Estimated by a model fitted to DFT

formula	symmetry	case	functional	remark	result
diamond cubic Si	Fd-3m	interstitial Fe next to interstitial vanadium (V, which isn't a vacancy)	ML-predicted DFT-HSE06	-	E_bind ((Feᵢ-vanadiumᵢ)⁺² from Feᵢ⁺¹ + vanadiumᵢ⁺¹, > 0 is attractive) 0.24 eV
cubic diamond (C)	-	nearest-neighbor pair of a Na interstitial and an As_C substitution	surrogate HSE06	shallow levels aren't counted	E(0/-1) − E_VBM 5.01 eV